Approximate values from a learned model for real and hypothetical materials

ZnIn2Te4 (I-4) was studied in ML-r²SCAN and r²SCAN+rVV10, where its low-frequency dielectric constant equals 11.6.
Sr2MgAs2 (Ibam) was studied in ML-r²SCAN and r²SCAN+rVV10, where its low-frequency dielectric constant equals 16.3.
Within ML-r²SCAN, xenotime-type holmium orthoarsenate is found to have a low-frequency dielectric constant of 9.4.
Within ML-r²SCAN, ZnGaAlS4 (I-4, No. 82) is found to have a low-frequency dielectric constant of 8.0.
Sb2SiS5 (P21) was studied in ML-r²SCAN and r²SCAN+rVV10, where its low-frequency dielectric constant equals 15.5.
Within ML-r²SCAN, silver plumbite (Ag2PbO2) (C2/c, No. 15) is found to have a low-frequency dielectric constant of 12.7.
Within ML-r²SCAN, C8H4O4Zn (P2_1/c, No. 14) is found to have a low-frequency dielectric constant of 4.28.
Within ML-r²SCAN and r²SCAN+rVV10, chromium(III) oxide (Cr2O3) (R-3, No. 148) is found to have a low-frequency dielectric constant of 10.8.
Within ML-r²SCAN and r²SCAN+rVV10, Ag2ZnSiSe4 (I-42m) is found to have a low-frequency dielectric constant of 9.8.
Within ML-r²SCAN, CaBi2ZrO6 (R3) is found to have a low-frequency dielectric constant of 32.1.
MgLaAlO4 (Cm, No. 8) was studied in ML-r²SCAN, where its low-frequency dielectric constant equals 23.6.
CaVSe2 (R-3m, No. 166) was studied in ML-r²SCAN+U and HSE06, where its low-frequency dielectric constant equals 10.5.
alpha-lithia was studied in ML-r²SCAN, where its low-frequency dielectric constant equals 7.2.
BaCrP2Se7 (P2_1/c, No. 14) was studied in ML-r²SCAN+U and PBEsol+U, where its low-frequency dielectric constant equals 11.0.
Within ML-r²SCAN+U and HSE06, Ni(ScF4)F (C2/c, No. 15) is found to have a low-frequency dielectric constant of 6.9.
Within ML-r²SCAN, YAgOTe (P4/nmm, No. 129) is found to have a low-frequency dielectric constant of 20.6.
CrSnVO6 (P4_2nm, No. 102) was studied in ML-r²SCANh, where its low-frequency dielectric constant equals 41.5.
Ga3SnCN3 (Pm) was studied in ML-r²SCAN, where its low-frequency dielectric constant equals 11.2.
Na16In2Hg3Te11 (P6322) was studied in ML-r²SCAN and r²SCAN+rVV10, where its low-frequency dielectric constant equals 12.3.
Within ML-PBE0, LuZn3Ti3F21 (P42_12, No. 90) is found to have a low-frequency dielectric constant of 7.5.
Within ML-r²SCAN and HSE06, Sc2Al2SbAsP2 (I-4) is found to have a low-frequency dielectric constant of 14.9.
Sr4NI5 (Immm, No. 71) was studied in ML-r²SCAN, where its low-frequency dielectric constant equals 8.8.
Cs2TeSe4 (C2/m, No. 12) was studied in ML-r²SCANh, where its low-frequency dielectric constant equals 11.6.
Cs3CdH5 (I4/mcm, No. 140) was studied in ML-r²SCAN, where its low-frequency dielectric constant equals 9.1.